Surrogate-model predictions

According to surrogate r²SCAN+rVV10, a Ni(001) coating on Ta3N5(110) (pseudobrookite structure) (remark: this method failed its lab check) has a work of separation of 2.48 J/m².
According to surrogate r²SCAN+rVV10, Pm-3m ScAl3(110) on P-6m2 NbN(10-12) has a work of separation of 3.68 J/m².
According to surrogate r²SCAN+rVV10, P6_3/m Nb3S4(10-10) on P-6m2 TaN(10-10) has a work of separation of 1.61 J/m².
At the surrogate r²SCAN+rVV10 level, P6_3/mmc Lu(0001) on Pnma Ir2Si(010) shows a work of separation of 4.73 J/m².
According to surrogate r²SCAN+rVV10, I4_1md NbAs(101) on Fm-3m VH2(111) has a work of separation of 2.12 J/m².
At the surrogate r²SCAN+rVV10 level, Im-3m Na(110) on Pm-3m VIr3(100) shows a work of separation of 1.83 J/m².
At the surrogate r²SCAN+rVV10 level, Pd(111) on Li-ended LiAlO2(101) (γ-LiAlO2 structure) (remark: this method failed a lab check: a work of adhesion's change between two substrates) shows a work of separation of 0.77 J/m².
At the surrogate r²SCAN+rVV10 level, P42/mnm SnO2(110) on Pm-3m PbTiO3(110) shows a work of separation of 1.4 J/m².
According to surrogate r²SCAN+rVV10, P4/nmm PaAs2(001) on P-3m1 Nd2O2Se(0001) (remark: this method failed a lab check: work of separation) has a work of separation of 1.02 J/m².
At the surrogate r²SCAN+rVV10 level, P4/nmm TaMoN(001) on Im-3m K(100) shows a work of separation of 0.58 J/m².
According to surrogate r²SCAN+rVV10, P6/mmm YCu5(10-10) on R-3m Sb2Te2Se(0001) (remark: this method failed a lab check: work of separation) has a work of separation of 1.72 J/m².
At the surrogate r²SCAN+rVV10 level, Pnma NiSi(111) on P-62m Pd2Si(11-21) shows a work of separation of 3.17 J/m².
According to surrogate r²SCAN+rVV10, I4/mmm Rb2HgO2(101) on P-3m1 Li2CeP2(0001) has a work of separation of 0.62 J/m².
At the surrogate r²SCAN+rVV10 level, Pm-3m ScAl3(100) on Pm-3n Nb3Pt(100) shows a work of separation of 3.81 J/m².
At the surrogate r²SCAN+rVV10 level, P6_3/mcm Ti5Si3(0001) on P-3m1 PtSe2(0001) shows a work of separation of 2.19 J/m².
At the surrogate r²SCAN+rVV10 level, Pnma NiGe(001) on P-3m1 Pr2O2Se(0001) (remark: this method failed a lab check: work of separation) shows a work of separation of 1.07 J/m².
According to surrogate r²SCAN+rVV10, P6/mmm ZrB2(0001) on R-3 Y6WO12(11-20) (remark: this method failed a lab check: work of separation) has a work of separation of 1.76 J/m².
At the surrogate r²SCAN+rVV10 level, Pm-3n Mo3Si(111) on P6_3/mmc MnTe(0001) (remark: this method failed a lab check: work of separation) shows a work of separation of 2.09 J/m².
At the surrogate r²SCAN+rVV10 level, I4/mcm CoSn2(110) on F-43m GaN(110) (remark: this method failed a lab check: work of separation) shows a work of separation of 1.5 J/m².
According to surrogate r²SCAN+rVV10, Ia-3 Dy2O3(110) on P21/c Sr2B2O5(001) has a work of separation of 2.01 J/m².
According to surrogate r²SCAN+rVV10, a Zr(0001) coating on SiC(110) (zinc blende structure) (remark: this method failed its lab check) has a work of separation of 4 J/m².
According to surrogate r²SCAN+rVV10, P6/mmm YB2(10-11) on R-3m Bi(01-12) has a work of separation of 1.72 J/m².
According to surrogate r²SCAN+rVV10, R-3m Bi(01-15) on Fm-3m CaF2(111) (remark: this method failed a lab check: work of separation) has a work of separation of 0.18 J/m².
According to surrogate r²SCAN+rVV10, P6_3/mmc Nb2AlC(0001) on R-3m RbHoSe2(0001) (remark: this method failed a lab check: work of separation) has a work of separation of 0.39 J/m².
According to surrogate r²SCAN+rVV10, C2/c Cu6Sn5(100) on Fm-3m NaBr(110) (remark: this method failed a lab check: work of separation) has a work of separation of 0.43 J/m².
At the surrogate r²SCAN+rVV10 level, F-43m ZnS(110) on I41/a SrZnF4(001) shows a work of separation of 0.64 J/m².
According to surrogate r²SCAN+rVV10, a Ca(111) coating on Ti2N(110) (anti-rutile structure) (remark: this method has passed no lab check, and failed one on pairs that react) has a work of separation of 1.87 J/m².
At the surrogate r²SCAN+rVV10 level, Pm-3m RuAl(110) on P-4m2 AlGaAs2(112) [zincblende (110)] (remark: this method failed a lab check: work of separation) shows a work of separation of 2.18 J/m².
According to surrogate r²SCAN+rVV10, Pm-3m SmRh(110) on Fd-3m Lu2Ti2O7(110) (remark: this method failed a lab check: work of separation) has a work of separation of 1.64 J/m².
According to surrogate r²SCAN+rVV10, Cccm SrGa2Te4(110) on Fm-3m Mg2Si(111) has a work of separation of 0.59 J/m².
According to surrogate r²SCAN+rVV10, Pa-3 ZnSe2(100) on Fm-3m CaS(100) has a work of separation of 0.37 J/m².
According to surrogate r²SCAN+rVV10, Fm-3m Ir(111) on C2/c ZnSiO3(100) (remark: this method failed a lab check: work of separation) has a work of separation of 1.37 J/m².